Rh<sub>6</sub>Ir<sub>3</sub>Zn<sub>3</sub>Sc<sub>2</sub>Y<sub>14</sub> (R3m)
functional: ML-r²SCAN
K<sub>0</sub>: 87 GPa

non-crystalline Al<sub>0.69</sub>Hf<sub>0.23</sub>Si<sub>0.08</sub>O<sub>x</sub>N<sub>y</sub> (N/(N+O) = 0.5)
functional: ML-r2SCAN+rVV10
remark: a learned potential made the glass
elastic modulus: 181 GPa